Approximate values from a learned model for known or invented materials (not calculations)

When CaO₉Sr₃Ta₂(102̄) surface (P2₁/c) (from the bulk band edges) is calculated with ML-r2SCAN, the IP is 5.2 eV. When BeCdO₂(101) surface (I4̄2d) (from the bulk band edges) is calculated with ML-r2SCAN, the IP is 5.6 eV. We ran ML-HSE06 on LiO(010) surface (P2₁/c) (from the bulk band edges) and found that its IP is 5.7 eV. We ran ML-r2SCAN+U on Co₃Fe₈H₂O₁₆(312̄) surface (Cm) (from the bulk band edges) and found that its IP is 5.7 eV. When the (001) surface of HgCN2 (P21/c) (from the bulk band edges) is calculated with ML-r2SCAN+rVV10, the IP is 5.9 eV. When CdO₈P₂Sr₂(310) surface (C2/m) (from the bulk band edges) is calculated with ML-HSE06, the IP is 7.9 eV. When Ge₂Sr(101) surface (Pnma) (from the bulk band edges) is calculated with ML-r2SCAN, the IP is 3.7 eV. We ran ML-HSE06 on KLi₂O₂Rb(001) surface (P4/nmm) (from the bulk band edges) and found that its IP is 2.2 eV.